Task: estimate the ML-r²SCAN+rVV10 result for Pnma PtSi(100) on Cmc21 Sr2Nb2O7(010) (remark: this method failed a lab check).
Answer: work per unit area to separate the interface into two free surfaces 1.12 J m⁻²

Q: What does ML-DFT-r2SCAN give for a MgCr$_{2}$O$_{7}$(01-12) slab (R-3m)?
A: The surface energy per unit area is 0.27 J m⁻².

Task: estimate the ML-DD-RSH-CAM result for a Zn-for-B substitution in NbCsB2O6 (Pmn21, no. 31) (remark: further charges may be stable).
Answer: trap level E$_{t}$ − E$_{v}$ (0/+1) 2.47 eV

Task: estimate the ML-r²SCAN+U result for Lu2NiO5 (P-1).
Answer: E$_{form}$ -2.70 eV atom⁻¹

Task: estimate the ML-r²SCAN+rVV10 result for C$_{4}$H$_{5}$AgSi$_{4}$O$_{2}$ (P-1).
Answer: m$_{h}$* 2.87 m0

Task: estimate the ML-DFT-r2SCAN result for the interchange of one V atom and one Ca atom in CaV$_{2}$MoP$_{2}$O$_{12}$ (Pbcm) (charge: 0).
Answer: antisite pair formation energy (nearby sites) 2.74 eV

Task: estimate the ML-DFT-r2SCAN result for amorphous Sc53Ta47 oxide (remark: a learned potential made the glass).
Answer: ε$_{s}$ 20.3

Task: estimate the ML-r²SCAN+rVV10 result for the ZrSiSe (001)/Al$_{5}$C$_{3}$N (0001) interface (remark: this method failed a lab check).
Answer: work per unit area to separate the interface into two free surfaces 0.46 J m⁻²

Task: estimate the ML-r²SCAN+rVV10 result for the TaC (100)/ML GaTe junction.
Answer: ideal work of separation (unrelaxed) 0.56 J m⁻²

Task: estimate the ML-r²SCAN+rVV10 with HSE06 band edges result for $\mathrm{Zn_{Te}}$ in Mg$_{4}$Zn$_{16}$Te$_{5}$Se$_{15}$ (R3) (in the growth that favours it most) (remark: further charges may be stable).
Answer: formation energy ΔE$_{f}$ with the Fermi level at the center of the bandgap 2.62 eV

Task: estimate the ML-DFT-r2SCAN result for non-crystalline Mg$_{0.6}$Te$_{0.4}$ON$_{0.27}$ (remark: a learned potential made the glass).
Answer: predicted E$_{gap}$ (incl. tail states) 2.33 eV

Q: What does ML-r²SCAN+rVV10 give for non-crystalline Si$_{0.47}$C$_{0.31}$N$_{0.07}$H$_{0.15}$ (2.018 g/cc) (remark: a learned potential made the glass)?
A: The elastic modulus is 110 GPa.

Q: What does ML-DFT-HSE06 give for Mg$_{2}$Pa$_{2}$O$_{7}$ (Fd-3m)?
A: The predicted bandgap energy is 4.10 eV.

Q: What does ML-r²SCAN+rVV10 give for the (0001) surface of TiMo2 (P-3m1)?
A: The vacuum work function is 3.74 eV.

Q: What does ML-DFT-r2SCAN give for the (120) surface of Cd2SeO (Pna21)?
A: The ionization potential (IP) is 5.92 eV.

Q: What does ML-DFT-HSE06 give for a TlPuBr$_{4}$(010) slab (C2/m) (from the bulk band edges)?
A: The ionization potential (IP) is 6.33 eV.